# Approximate values from a learned model for materials that may not exist (not first-principles results)

crystal, space group, case, theory, remark, result
NaAgCd2F6 (sodium silver cadmium fluoride), "Pmc2_1, No. 26", -, ML-DFT (r2SCAN), -, hole mass 11.4 m_e
Si2Ni6BiP, "Cmmm, No. 65", -, ML-DFT (r2SCAN), -, shear modulus 54 GPa
Ag14Cd7Ge8S32, "Pc, No. 7", -, ML-GW (G0W0 from r2SCAN), -, estimated band gap 1.65 eV
BaAuF6, P-1, at 300 K, ML-DFT (r2SCAN), -, isotopically pure lattice thermal conductivity 1.89 W/(m K)
NiAl(110) on CaF2(111) (fluorite structure), -, -, ML-r2SCAN+rVV10, this method failed a lab check, work of separation 0.44 J/m²
Ba5SrTe6 (barium strontium telluride), "C2/m, No. 12", "missing Sr atom (VSr), at the chemical potential limit most favorable to the defect", ML-r2SCAN+rVV10 with HSE06 band edges, further charges may be stable, formation energy with Fermi level in mid gap 1.42 eV
As solute in Co at 600 K, -, -, ML-DFT (r2SCAN), -, free energy of segregation to grain boundaries -0.57 eV
Sb(0001)/ZnO(11−20) interface, -, -, ML-r2SCAN+rVV10 with HSE06 band edges, -, electron barrier 0.47 eV
"crystalline Ti3AlC4 gate electrode on ZrO2, interfacial oxygen 7 nm⁻²", -, -, ML-DFT (r2SCAN), a learned potential made the glass, unrelaxed work of separation 3.81 J/m²
LaGaO3(100)/AgTcO4(001) heterostructure, -, -, ML-r2SCAN+rVV10 with HSE06 band edges, -, valence offset (film less substrate) 0.27 eV
intermetallic La2Al8CoNi (112) surface, "Cmcm, No. 63", -, ML-DFT (r2SCAN), -, work function 3.81 eV
Si2V3N5, C2/m, (201) surface, ML-DFT (r2SCAN), -, work function 3.84 eV